Estimates, from a fitted model

For each compound: ML-estimated fundamental gap [eV]; ML-estimated formation enthalpy [eV/atom]; ML-estimated melting point [K]; ML-estimated characteristic Debye temperature [K]; ML-estimated polycrystalline bulk modulus [GPa]
K2B4InH7O12, 4.9 -1.91 883 375 33
Cu2Cr0.38Si0.62S3, 1.6 -0.58 1255 316 80
In5Zn4CsO12, 2.8 -1.85 1851 375 140
Li3Nb8.55Ge4Sb0.45O32, 3.7 -2.55 1458 489 130
Na2Se0.05S0.95O3, 5.4 -1.91 926 392 38
Ca0.01Pb0.99F2, 5.8 -2.37 1078 214 62
Y2PSO8, 7.6 -3.03 1640 490 120
CuP (space group P212121), 1.2 -0.14 984 358 100
monoclinic Ga0.75Al1.25Se3 (space group Cc), 2.7 -1.04 1295 257 44
LaCsSiSe4, 3.0 -1.52 1299 165 20
Sn0.11Pb0.89Se, 0.10 -0.49 1269 173 52
CsAs0.4V0.6O3, 3.3 -2.21 1025 235 26
Li3As0.05Sb0.95, 1.5 -0.71 1277 366 27
Al0.89O0.11N, 5.4 -1.63 2344 868 200
Fe2.55Mn0.05Be0.21O4, 2.1 -1.78 1692 569 200
GeCr4Se8 (space group F-43m), 0.71 -0.65 1320 259 60
KMn0.1In0.9Te2O6, 3.7 -1.52 1133 266 41
CuPd0.15Pt0.85O2, 1.1 -0.68 1453 309 180
Rb3TeClO4, 4.2 -1.80 1065 196 24
FeGeSe3, 1.2 -0.39 1047 207 37
ZnP2Sb4, 0.59 -0.07 764 231 45
Sc0.29Ga0.71N, 3.6 -1.04 2078 571 170
CdLiAs, 0.60 -0.55 1211 299 52
SrAsP2, 1.0 -0.70 1261 282 47